According to ML-r²SCAN, monoclinic Ba-Hf-Zn-Ga compound Ba7HfZn8Ga4 in C2/m has a longitudinal sound speed of 3.0 km/s.